sodium lithium arsenide Na2LiAs in P63/mmc, (10-10) facet
functional: an ML model of the study of adsorption in HSE06 (starting from r²SCAN's structures)
adsorption energy of O by HSE06: 0.52 eV

BaSrGe2O6 in P4/mmm, (101) surface
functional: ML-r2SCAN meta-GGA
adsorption energy of H2O by r2SCAN: -0.94 eV

Zr3GaC2Sb in R3m, (11-20) surface
functional: ML-RPBE
adsorption energy of O by RPBE: -1.76 eV

Ag12As4Se13(110) in I-43m
functional: ML-RPBE
adsorption energy of CO by RPBE: -0.23 eV